Calculated results with some random noise added

wurtzite beryllium oxide, S_i migration, doubly positive by approximate r2SCAN => migration barrier along [1 1 0] 0.65 eV